According to ML-r2SCAN, the tetragonal IrAu4(301) surface (space group I4/m, tetragonal) has a tensile surface stress averaged over directions of 3.31 N/m.
According to ML-r2SCAN, the rhombohedral Sr4TiO6(10-14) surface (space group R-3c, rhombohedral) has a tensile surface stress averaged over directions of 0.62 N/m.
At the ML-r2SCAN level, the (110) surface of Ni7Ag (space group Cmmm) shows a tensile surface stress averaged over directions of 1.76 N/m.
At the ML-r2SCAN+rVV10 level, the orthorhombic Sr3ZnO4(331) surface (space group Fdd2, orthorhombic) shows a tensile surface stress averaged over directions of 0.31 N/m.
According to ML-r2SCAN, the orthorhombic Ca4Ag3Al(001) surface (space group Pmm2, orthorhombic) has a tensile surface stress averaged over directions of 0.44 N/m.
According to ML-r2SCAN+rVV10, the (110) surface of SbTh (space group Fm-3m) has a tensile surface stress averaged over directions of 1.22 N/m.
According to ML-r2SCAN, the tetragonal GeAs7Pd8(210) surface (space group P4/m, tetragonal) has a tensile surface stress averaged over directions of 1.21 N/m.
According to ML-r2SCAN, the tetragonal AgBe2AlS4(103) surface (space group I-42m, tetragonal) has a tensile surface stress averaged over directions of 0.42 N/m.
At the ML-r2SCAN level, the orthorhombic Tm3Tc4Ag4Sn(011) surface (space group I2_12_12_1, orthorhombic) shows a tensile surface stress averaged over directions of 1.52 N/m.
At the ML-r2SCAN level, the (010) surface of Li33Al12Zn15Au10 (space group Pmn21) shows a tensile surface stress averaged over directions of 0.32 N/m.
At the ML-r2SCAN level, the monoclinic ScMo3S6(131) surface (space group C2/m, monoclinic) shows a tensile surface stress averaged over directions of 1.20 N/m.
According to ML-r2SCAN+rVV10, the rhombohedral Y2TeSe2(12-32) surface (space group R-3m, rhombohedral) has a tensile surface stress averaged over directions of 0.63 N/m.
According to ML-r2SCAN, the cubic MnPd6Cu(100) surface (space group Fm-3m, cubic) has a tensile surface stress averaged over directions of 1.77 N/m.
At the ML-r2SCAN level, the trigonal Mg6Sn2Sb(10-11) surface (space group P-3, trigonal) shows a tensile surface stress averaged over directions of 0.44 N/m.
At the ML-r2SCAN level, the (010) surface of KHF2 (space group Pnnm) shows a tensile surface stress averaged over directions of 0.03 N/m.
At the ML-r2SCAN level, the (100) surface of BaCa3Au8 (space group Fd-3m) shows a tensile surface stress averaged over directions of 0.82 N/m.